Task: estimate the ML-r2SCAN+rVV10 result for amorphous La$_{2}$O$_{3}$-SiO$_{2}$-TiO$_{2}$ (molar ratio 32.5:51.7:15.9) (remark: a learned potential made the glass).
Answer: density 4.77 g/cm³

Q: What does ML-r2SCAN+rVV10 give for amorphous Al$_{2}$O$_{3}$-HfO$_{2}$-TiO$_{2}$ (molar ratio 47.1:36.8:16.2) (remark: a learned potential made the glass)?
A: The density is 5.23 g/cm³.

Q: What does ML-r²SCAN give for Co$_{64}$B$_{22}$Si$_{10}$Mo$_{4}$ glass (remark: a learned potential made the glass)?
A: The density is 7.91 g/cm³.

Q: What does ML-r2SCAN+rVV10 give for amorphous Se$_{64}$S$_{33}$P$_{3}$ (remark: a learned potential made the glass)?
A: The density is 3.42 g/cm³.

Q: What does ML-r2SCAN+rVV10 give for amorphous Ni73Ca27 oxide (remark: a learned potential made the glass)?
A: The density is 4.74 g/cm³.

Task: estimate the ML-r2SCAN+rVV10 result for amorphous Hf$_{0.82}$Al$_{0.1}$Mg$_{0.08}$O$_{1.03}$N$_{0.56}$ (remark: a learned potential made the glass).
Answer: density 9.06 g/cm³

Q: What does ML-r2SCAN+rVV10 give for amorphous Lu78Ti22 oxide (remark: a learned potential made the glass)?
A: The density is 8.25 g/cm³.

Task: estimate the ML-r2SCAN+rVV10 result for amorphous Sn$_{43}$Sb$_{29}$Te$_{22}$Se$_{6}$ (remark: a learned potential made the glass).
Answer: density 5.99 g/cm³

Q: What does ML-r²SCAN give for amorphous Si$_{49}$Cr$_{25}$P$_{20}$Zr$_{6}$ (remark: a learned potential made the glass)?
A: The density is 4.52 g/cm³.

Q: What does ML-r2SCAN+rVV10 give for amorphous Ga$_{2}$O$_{3}$-Nb$_{2}$O$_{5}$ (molar ratio 67:33) (remark: a learned potential made the glass)?
A: The density is 4.81 g/cm³.

Task: estimate the ML-r2SCAN+rVV10 result for amorphous Ta$_{54}$Ge$_{23}$Se$_{23}$ (remark: a learned potential made the glass).
Answer: density 11.50 g/cm³

Task: estimate the ML-r2SCAN+rVV10 result for amorphous Ta84Si16 oxide (remark: a learned potential made the glass).
Answer: density 6.64 g/cm³

Q: What does ML-r²SCAN give for Cu$_{56}$Pd$_{44}$ glass (remark: a learned potential made the glass)?
A: The density is 9.64 g/cm³.

Task: estimate the ML-r2SCAN+rVV10 result for amorphous MgO-SiO$_{2}$-Al$_{2}$O$_{3}$-B$_{2}$O$_{3}$ (molar ratio 56:29.7:8.6:5.7) (remark: a learned potential made the glass).
Answer: density 2.81 g/cm³

Task: estimate the ML-r2SCAN+rVV10 result for amorphous Se$_{54}$Ge$_{30}$As$_{16}$ (remark: a learned potential made the glass).
Answer: density 4.43 g/cm³

Q: What does ML-r2SCAN+rVV10 give for amorphous Se$_{71}$In$_{17}$Ge$_{12}$ (remark: a learned potential made the glass)?
A: The density is 4.78 g/cm³.

Q: What does ML-r²SCAN give for amorphous Ca65Si19W16 (remark: a learned potential made the glass)?
A: The density is 2.94 g/cm³.

Task: estimate the ML-r²SCAN result for Fe$_{61}$Ni$_{28}$C$_{8}$Nb$_{3}$ glass (remark: a learned potential made the glass).
Answer: density 7.93 g/cm³

Q: What does ML-r2SCAN+rVV10 give for amorphous SiO$_{2}$-Al$_{2}$O$_{3}$ (molar ratio 73.4:26.6) (remark: a learned potential made the glass)?
A: The density is 2.48 g/cm³.

Task: estimate the ML-r2SCAN+rVV10 result for amorphous TiO$_{2}$-BaO-Nb$_{2}$O$_{5}$ (molar ratio 68.1:22:9.9) (remark: a learned potential made the glass).
Answer: density 4.45 g/cm³

Q: What does ML-r2SCAN+rVV10 give for amorphous Si$_{0.73}$Ba$_{0.22}$Hf$_{0.05}$O$_{1.65}$N$_{0.09}$ (remark: a learned potential made the glass)?
A: The density is 3.50 g/cm³.

Q: What does ML-r²SCAN give for Mn$_{47}$B$_{31}$Co$_{22}$ glass (remark: a learned potential made the glass)?
A: The density is 6.71 g/cm³.

Task: estimate the ML-r2SCAN+rVV10 result for amorphous As$_{43}$Te$_{28}$Sb$_{19}$Ge$_{10}$ (remark: a learned potential made the glass).
Answer: density 5.46 g/cm³

Task: estimate the ML-r2SCAN+rVV10 result for amorphous Te$_{65}$S$_{23}$As$_{12}$ (remark: a learned potential made the glass).
Answer: density 5.02 g/cm³